ML-r2SCAN predicts that the (11-20) surface of Mg2Rh3Au (P-3m1) has an E_surf of 1.65 J/m^2.
ML-r2SCAN gives the cubic Mo3Ni(211) surface (Pm-3n, No. 223) an E_surf of 2.91 J/m^2.